Properties predicted by machine learning for possibly hypothetical materials (not first-principles results)

Calculations on cubic Ir(100)/stannite Ag₂ZnSnS₄(110), fit 2 with ML-r2SCAN+rVV10 (remark: this method failed a lab check) yield an ideal work of separation (W_sep) of 2.68 J/m2. Calculations on hexagonal AlN(10-10)/orthorhombic Rh₂O₃(100) with ML-r2SCAN+rVV10 (remark: this method failed a lab check) yield an ideal work of separation (W_sep) of 2.94 J/m2.